Rough figures, taken from calculations and perturbed at random.

Within approximate DFT-HSE06, the interface segregation energy E_seg with respect to bulk Si for Ga in place of Ge or Si at the interface of Ge on Si(110) (1.59×10¹⁴ per cm²) comes to about -0.54 eV.
Our approximate DFT-r2SCAN estimate of the ΔE (substituting for Ge in bulk Si0.5Ge0.5, relative to the main interface site) for Be incorporated on Ge or Si sites at the boundary between the Si0.5Ge0.5 layer and the underlying Si(110) (1.19 x 10^14 cm^-2) (remark: the alloy is an ordered stand-in) is -0.09 eV.
Modelling C-doped Ag at 750 K with approximate DFT-r2SCAN, one finds that the ΔG_seg at grain boundaries is about 0.00 eV.
Property: Eb (neutral defects, positive = bound); system: a defect pair of a La substitutional on Sr and a F substitutional on O in antiferrodistortive strontium titanate (remark: sensitive to the host's soft mode; the perfect host can distort, which the reference lacks); approximate DFT-HSE06 value: -0.84 eV.
